Surrogate-model predictions

monoclinic HfO2, interstitial Li next to interstitial O by estimated HSE06 (remark: shallow levels aren't counted) => thermodynamic +1/-1 level above the valence band 2.12 eV
4H-SiC in P63mc, Cl on C's site next to N on C's site by ML-HSE06 (remark: shallow levels aren't counted) => +2/+1 thermodynamic level (from VBM) 2.17 eV